Estimates, from a fitted model

Table. ML-estimated E_g [eV].
Lu3Y5O12 | 5.49
Cr4Ba3EuO12 | 1.08
Sr0.1Pb0.9S [Fm-3m] | 0.81
W2Ce2O7 | 0.89
CsPS6 | 2.88
Sr4Bi2P4WO4 | 0.61
Gd2Rb2Cl6 | 1.68
Al3MnNa6Cs3F24 | 3.36
SnTe0.2Se0.8 | 0.54
Fe0.5CuIn0.5Se2 | 1.15
Sc1.6Cr0.4Te2Se | 0.25
C8H6Se1.9N0.1 | 2.01
Ba7Ge4.75Sn0.25S15 | 2.98
Zn2Nd2GeO7 | 4.25
Nd0.08Dy1.92O3 | 5.09
Pb2MoSO8 | 3.70